Estimates, from a fitted model

Columns: ML-estimated band gap [electron volts]; ML-estimated linear expansion coefficient [10⁻⁶ K⁻¹]; ML-estimated dielectric constant
tetragonal TaRbN₂ [I-42d] 2.63 14.3 13.4
Lu0.7Tb0.3VO4 3.59 4.5 10.9
SrZn₁.₆Cd₀.₄P₂ 1.65 12.3 16.8
Rh₀.₈Hf₀.₂Se₁.₉₆ 0.69 10.2 21.6
SnNbRbS₄ 1.67 20.0 30.9
InPH₇Al₂NO₅ 4.24 15.0 6.9
Na2CdGe1.96Si0.04Se6 2.34 14.5 9.6
Cs2ZrGe3O9 [P63/m] 5.08 9.1 9.8
Mg₀.₉Ba₀.₁Cr₂O₄ 2.88 5.8 9.2
Tb2Hf0.6Zr1.4O7 4.65 8.7 32.2
Ca₀.₇Cd₀.₃Cl₂ 6.33 22.3 7.0
triclinic FeGe₄Sb₄ [P1] 0.37 13.2 38.2
HoBrWO₄ 3.36 9.7 10.4
Ge2O3 3.73 15.5 8.3
In2FeS3Se 1.30 9.5 11.7
Na₂SnTl₂S₄ 2.32 21.4 19.2
Ba6Fe4B14O33 2.73 11.5 8.9
Ho₃KS₅ 2.54 12.6 12.9
Gd0.5Lu0.5Al3Pb2O8 4.25 6.8 18.7
Ca₀.₉₄Ba₀.₀₆S 4.41 13.6 10.0
Cd₀.₂Ga₀.₈Sb₀.₉Se₀.₁ 0.63 6.8 15.6
tetragonal InP₀.₄As₀.₆O₄ [I4₁/amd] 4.45 6.5 9.1
GeI₁.₉₇Br₀.₀₃ 2.37 26.9 21.8
Ba₁.₉₄Cd₀.₀₆B₆S₁₁ 3.35 14.0 9.4
Al₃SbP₂ 1.85 3.8 10.8
Cu₂Al₄Te₇ 2.07 7.9 9.5
TlNd₂CsGeSe₆ 1.98 16.2 15.0
KP₃O₈ 7.64 22.5 5.7
IrLi₂TeO₆ 1.16 13.5 13.2
Sn₄CoCs₂P₂Se₁₄ 1.66 16.0 11.6
CdEuSiSe₄ 2.42 11.5 10.9
SrS₀.₅Se₀.₅ 3.95 14.2 9.4